Estimates, from a fitted model

Table. ML-estimated band gap [eV].
Ca3Ga2As4 | 1.19
CsGe2P3 (C2/c) | 1.33
lutetium thallium gallium selenide (LuTl₂GaSe₄) | 1.54
zinc magnesium antimonide (Zn₀.₀₃Mg₀.₉₇Sb) | 0.90
BaSr₂ScGaS₆ | 2.85
europium barium manganese oxide (Eu₀.₄Ba₀.₆MnO₃) | 1.29
Ca(BSe2)2 (I-42d) | 2.81
ScAsS₄ | 2.20
Cs₃Ga₃Ge₇Se₂₀ | 2.27
rubidium cesium iodide (Rb₀.₃Cs₀.₇I) (Pm-3m) | 5.84
SiGe₂ (Pbam) | 0.95
potassium neodymium thallium oxide (K₀.₀₃NdTl₀.₉₇O₃) | 2.59
Rb0.8Cs0.2HoS2 | 3.81
Li3HoN2 | 2.13
LuZnAsO | 1.79
Sn₀.₃Ge₀.₇S₂ | 3.06
sodium strontium nitride (NaSrN) | 1.24
lithium silver titanium sulfide (LiAg₃TiS₄) | 2.07
copper indium gallium sulfide (CuIn₀.₉₆Ga₀.₀₄S₂) | 1.52
As₂Pd₃S₈ | 1.85
CdGa₂TePdSe₄ | 1.48
rubidium phosphide (Rb₃P) | 0.87
Sb₂Pb₀.₉In₀.₁O₆ | 3.51
BeSi0.9C0.1N2 | 6.30